These calculated values have been blurred a little, so none is exact

1. GaAs, Te_As-O_As associate: approximate HSE (remark: the host may rearrange around O_As–Te_As(0)) binding energy (positive if they attract) (Fermi level at mid-gap) 0.55 eV
2. baddeleyite (ZrO₂), Hᵢ-Nb_Zr associate: approximate HSE binding energy (positive if they attract) (Nb_Zr(+1) + H_i(-1) → Nb_Zr–H_i(0)) 0.49 eV
3. Si, Te_Si-S_Si associate: approximate HSE binding energy (positive if they attract) (S_Si(0) + Te_Si(0) → S_Si–Te_Si(0)) 2.17 eV
4. monoclinic HfO2 (P21/c), interstitial H next to interstitial O: approximate HSE binding energy (positive if they attract) (H_i(-1) + O_i(-2) → H_i–O_i(-3)) -0.19 eV
5. h-BN (No. 194), C_N-Be_B associate: approximate HSE binding energy (positive if they attract) (Be_B(-1) + C_N(-1) → Be_B–C_N(-2)) -1.93 eV
6. ZnO, Liᵢ-Cu_Zn associate: approximate HSE binding energy (positive if they attract) (Fermi level at mid-gap) 0.42 eV
7. wurtzite GaN (P63mc), Fe on Ga's site next to interstitial H: approximate HSE binding energy (positive if they attract) (Fe_Ga(-1) + H_i(+1) → Fe_Ga–H_i(0)) 1.12 eV
8. alpha-Al2O3 (R-3c), Si on Al's site next to interstitial O: approximate HSE binding energy (positive if they attract) (Si_Al(+1) + O_i(-2) → Si_Al–O_i(-1)) 1.16 eV
9. HfZrO4 (Pc), Ga on Hf's site next to Y on Zr's site, an ordered alloy: approximate HSE binding energy (positive if they attract) (Ga_Hf(0) + Y_Zr(0) → Ga_Hf–Y_Zr(0)) 1.49 eV
10. rhombohedral LaAlO3 (R-3c), F on O's site next to Sr on La's site: approximate HSE binding energy (positive if they attract) (F_O(+1) + Sr_La(0) → F_O–Sr_La(+1)) 0.28 eV
11. beta-Ga2O3 (C2/m), Al on Ga's site next to C on O's site: approximate HSE (remark: Al_Ga–C_O(+4) has rearranged away from the named sites) binding energy (positive if they attract) (Al_Ga(0) + C_O(+4) → Al_Ga–C_O(+4)) -0.46 eV
12. AlN, S_N-Ge_Al associate: approximate HSE binding energy (positive if they attract) (Ge_Al(+1) + S_N(+1) → Ge_Al–S_N(+2)) -0.36 eV
13. argutite (GeO₂), N_O-F_O associate: approximate HSE binding energy (positive if they attract) (F_O(+1) + N_O(-1) → F_O–N_O(0)) 0.14 eV
14. cubic Y2O3 (Ia-3), Hf on Y's site next to interstitial O: approximate HSE binding energy (positive if they attract) (between neutral defects) 2.56 eV
15. C (No. 227), V_C-Si_C associate: approximate HSE binding energy (positive if they attract) (between neutral defects) 5.05 eV
16. alpha-quartz SiO₂ (No. 154), Kᵢ-Ge_Si associate: approximate HSE (remark: the host may rearrange around Ge_Si–K_i(-1); the host may rearrange around K_i(-1)) binding energy (positive if they attract) (Ge_Si(0) + K_i(-1) → Ge_Si–K_i(-1)) 2.88 eV